These calculated values have been blurred a little, so none is exact

* corundum (Al2O3), one N atom in place of a host O atom and one Y atom in place of a host Al atom side by side: approximate HSE06 fixed-charge binding energy (q = 0) -0.06 eV
* rock-salt MgO, Al at a Mg site next to Ti on the Mg site: approximate HSE06 association energy for Al_Mg(+1) + Ti_Mg(0) + e⁻ → Al_Mg–Ti_Mg(0) 0.16 eV
* fluorite CaF2, interstitial Ru atom in the +1 charge state, unpaired electrons: 3: approximate HSE06 (remark: 1 of the search's elastic bands or relaxations gave no result, which could hide a lower path; r2SCAN's barrier changed by -0.36 eV from the smaller supercell to the larger, so it may not be converged in the cell's size) migration energy (in all three dimensions) 3.09 eV
* monoclinic HfO2 (space group P21/c), one Mg atom in place of a host Hf atom and the Ti_Hf substitutional defect on neighbouring sites: approximate HSE06 transition level above valence band (-2/-3) 4.57 eV
* cubic In2O3, complex of a H_i interstitial and an extra, interstitial O atom: approximate HSE06 binding energy (positive if they attract) (H_i(+1) + O_i(-2) → H_i–O_i(-1)) 1.27 eV
* 2H-AlN, complex of Hf on the Al sublattice and Ti on the Al sublattice at nearest-neighbour separation: approximate HSE06 binding energy when E_F lies at the valence band's top -0.93 eV
* Y3Al5O12 (space group Ia-3d), Cl_i(-1), garnet: approximate r2SCAN (remark: In r2SCAN a form with the displaced host atom further from the guest, or the host further rearranged, lies up to 0.7 eV below the lowest compact form) migration barrier (along [1 -1 1]) 1.2 eV
* anatase TiO2, H interstitial beside Mg on the Ti site: approximate HSE06 (remark: the host may rearrange around Mg_Ti–H_i(+1)) binding energy of the +1 complex 0.18 eV